Estimated by a model fitted to DFT

{"compound": "lithium (100) [Im3̄m] deposited on lutetium pyrosilicate (010) [C2/m]", "method": "ML-r2SCAN+rVV10", "remark": "this method failed a lab check: work of separation", "work of separation [J/m²]": 1.45}